Estimates, from a fitted model

For each compound: ML-estimated fundamental gap [electron volts]; ML-estimated formation enthalpy [eV/atom]; ML-estimated volume per atom [Å³/atom]; ML-estimated thermal conductivity [W/(m K)]; ML-estimated elastic modulus [GPa]
Cs0.75Rb0.25Pb2Br5 = 3.54, -1.25, 33.6, 0.299, 19.0
Bi2Mo0.92W0.08O6 = 2.55, -1.68, 13.78, 1.91, 96
ordered Mg0.25Zn0.25Cd0.5S = 3.17, -1.05, 22.9, 3.56, 57
Ba3Nb3IO10 = 2.94, -3.08, 16.60, 1.40, 115
CaSO3 = 5.92, -2.40, 13.44, 2.52, 73
MgTi1.3Sn0.7O5 = 3.50, -2.88, 11.41, 3.50, 208
Ag3Rb2Sb3S7 = 2.08, -0.51, 26.0, 0.51, 27.5
Al3Sr4KO9 = 5.79, -3.23, 14.77, 1.80, 123
ZnI0.5Br1.5 = 4.72, -1.04, 32.1, 1.06, 19.5
Fe1.3Ga0.7O3 = 2.17, -1.89, 10.48, 8.4, 208
K5Ge3SbAs4 = 1.14, -0.42, 30.8, 1.26, 28.9
Na2S8Si2Zn3 = 3.72, -1.08, 21.6, 1.59, 48.1
Ta2GdAsO5 = 1.27, -2.86, 13.93, 2.31, 170
NdH2BrO5 = 4.74, -1.41, 12.57, 1.37, 61
Tl3As0.94Sb0.06S3 = 1.79, -0.35, 26.6, 0.392, 16.4
AlB4N5 = 6.01, -1.33, 7.70, 36.9, 492